These calculated values have been blurred a little, so none is exact.

The entry for a Ga–vacancy defect pair (Ga_Zr–V_O) in monoclinic ZrO2 (P2_1/c) records the approximate hybrid DFT (HSE06) binding energy (positive if they attract) (between neutral defects) as 3.5 eV.
If you need the binding energy (positive if they attract) (Fermi level at the valence band's top) for a Cd–Sc defect pair (Cd_Ga–Sc_Ga) in wurtzite GaN (P6_3mc), approximate hybrid DFT (HSE06) gives about -0.28 eV.
For an AlN (10-10)/ScN (100) stack, approximate r2SCAN+rVV10 gives the work of separation as about 1.44 J/m².
The approximate r2SCAN+rVV10 with HSE06 band edges result for the conduction offset (film less substrate) of Sr2Sn (001) on top of cubic ZnS (100) is -0.75 eV.
According to approximate r2SCAN+rVV10 with HSE06 band edges, the conduction offset (film less substrate) for La2Si2O7 (001) on top of PrAlO3 (10-11) (remark: 4f levels left out) equals about 0.83 eV.
Evaluating the unrelaxed work of separation for PtS2 monolayer/NiTe2 with approximate r2SCAN+rVV10 gives about 0.34 J/m².
The metastable transition level below conduction band (+5/+4) for a N–Zr defect pair (N_O–Zr_Sc) in cubic Sc2O3 (remark: N_O–Zr_Sc(+5) has rearranged away from the named sites; N_O–Zr_Sc(+5) may not be converged), according to approximate hybrid DFT (HSE06), is 4.31 eV.
For a N–vacancy defect pair (N_O–V_Sc) in bixbyite Sc2O3, the metastable transition level above valence band (-2/-3) at the approximate DFT (r2SCAN) level of theory is about 1.6 eV.
